# ML estimates for real and hypothetical materials (not simulated directly)

With ML-DFT-r2SCAN, we obtain for the largely disordered Zr3Ti/a-HfO2 interface (remark: a learned potential made the glass) an unrelaxed work of adhesion of 4.11 J m⁻².
Calculations on the crystalline MoTc/a-ZrO2 interface, interfacial oxygen 2 nm⁻² with ML-DFT-r2SCAN (remark: a learned potential made the glass) yield an unrelaxed work of adhesion of 2.86 J m⁻².
Calculations on the Os/a-ZrO2 interface with ML-DFT-r2SCAN (remark: a learned potential made the glass) yield an unrelaxed work of adhesion of 2.27 J m⁻².
With ML-DFT-r2SCAN, we obtain for the crystalline AlN/a-ZrO2 interface (remark: a learned potential made the glass) an unrelaxed work of adhesion of 3.13 J m⁻².
Calculations on the crystalline TiZrN2/a-SiO2 interface with ML-DFT-r2SCAN (remark: a learned potential made the glass) yield an unrelaxed work of adhesion of 1.14 J m⁻².
Calculations on the Mo3W/a-Al2O3 interface with ML-DFT-r2SCAN (remark: a learned potential made the glass) yield an unrelaxed work of adhesion of 2.32 J m⁻².
Calculations on the Ru3Y/a-ZrO2 interface with ML-DFT-r2SCAN (remark: a learned potential made the glass) yield an unrelaxed work of adhesion of 3.35 J m⁻².
With ML-DFT-r2SCAN, we obtain for the LuTi/a-Al2O3 interface, interfacial oxygen 4.5 nm⁻² (remark: a learned potential made the glass) an unrelaxed work of adhesion of 3.45 J m⁻².
Calculations on the Pt3Y/a-HfO2 interface with ML-DFT-r2SCAN (remark: a learned potential made the glass) yield an unrelaxed work of adhesion of 2.53 J m⁻².
With ML-DFT-r2SCAN, we obtain for the Ca3Pd/a-HfO2 interface (remark: a learned potential made the glass) an unrelaxed work of adhesion of 2.60 J m⁻².
With ML-DFT-r2SCAN, we obtain for the Sc3Rh/a-HfO2 interface (remark: a learned potential made the glass) an unrelaxed work of adhesion of 3.73 J m⁻².
With ML-DFT-r2SCAN, we obtain for the Pt3Ni/a-ZrO2 interface (remark: a learned potential made the glass) an unrelaxed work of adhesion of 1.71 J m⁻².
With ML-DFT-r2SCAN, we obtain for the crystalline Al3NbN4/a-ZrO2 interface (remark: a learned potential made the glass) an unrelaxed work of adhesion of 3.04 J m⁻².
Calculations on crystalline Zr3MoN4 on amorphous ZrO2 with ML-DFT-r2SCAN (remark: a learned potential made the glass) yield an unrelaxed work of adhesion of 2.73 J m⁻².
Calculations on Ta3Ba on amorphous Al2O3 with ML-DFT-r2SCAN (remark: a learned potential made the glass) yield an unrelaxed work of adhesion of 1.88 J m⁻².
Calculations on the Hf3Mo/a-HfSiO4 interface, interfacial oxygen 7 nm⁻² with ML-DFT-r2SCAN (remark: a learned potential made the glass) yield an unrelaxed work of adhesion of 2.19 J m⁻².